hexagonal SrCa2LaRh (space group P6/mmm, No. 191)
functional: ML-r²SCAN
intrinsic resistivity at 300 K: 48 μΩ·cm